Estimates for ideal, clean interfaces

Crystal  Theory  Remark  Result
Pm-3m YbIn(111) on F-43m AgI(111)B  surrogate r2SCAN+rVV10  this method failed a lab check: work of separation  separation work 1.09 J m⁻²
orthorhombic NiSb2 (010) deposited on orthorhombic ZrO2 (100)  surrogate r2SCAN+rVV10  this method failed a lab check: work of separation  separation work 0.42 J m⁻²
Pm-3m TiIr3(100) on P-4m2 AlInAs2(001) [zincblende (100)]  surrogate r2SCAN+rVV10  this method failed a lab check: work of separation  separation work 2.61 J m⁻²
cubic TiRe (100) deposited on cubic AlAs (110)  surrogate r2SCAN+rVV10  this method failed a lab check: work of separation  separation work 3.46 J m⁻²
orthorhombic Pd3B (110) deposited on cubic ScPt (110)  surrogate r2SCAN+rVV10  -  separation work 3.14 J m⁻²
Sb(0001) on OsO2(110) (rutile structure)  surrogate r2SCAN+rVV10  this method has passed no lab check, and failed one on pairs that react  ideal work of separation (W_sep) 1 J m⁻²
cubic CaF2 (110) deposited on rhombohedral RbIO3 (11-20)  surrogate r2SCAN+rVV10  -  separation work 0.49 J m⁻²
cubic Cu (100) deposited on monoclinic InNbO4 (010)  surrogate r2SCAN+rVV10  this method failed a lab check: work of separation  separation work 1.34 J m⁻²
P63mc AlN(11-20) on Fm-3m Cs2PbCl6(100)  surrogate r2SCAN+rVV10  -  separation work 0.38 J m⁻²
P63/mmc Na3As(0001) on P63mc CdS(0001)A  surrogate r2SCAN+rVV10  -  separation work 0.92 J m⁻²
hexagonal YB2 (10-11) deposited on hexagonal SrPd5 (0001)  surrogate r2SCAN+rVV10  -  separation work 3.77 J m⁻²
Pnma ThS2(100) on F-43m GaAs(110)  surrogate r2SCAN+rVV10  -  separation work 0.64 J m⁻²
cubic ZrMo2 (111) deposited on orthorhombic TaNi3 (010)  surrogate r2SCAN+rVV10  -  separation work 5.35 J m⁻²
tetragonal MnIr (101) deposited on cubic Co (110)  surrogate r2SCAN+rVV10  -  separation work 4.33 J m⁻²
hexagonal Pd2Si (10-10) deposited on orthorhombic Nb5B6 (010)  surrogate r2SCAN+rVV10  -  separation work 4.08 J m⁻²
tetragonal Pa (110) deposited on orthorhombic RuGa2 (010)  surrogate r2SCAN+rVV10  this method failed a lab check: work of separation  separation work 3.85 J m⁻²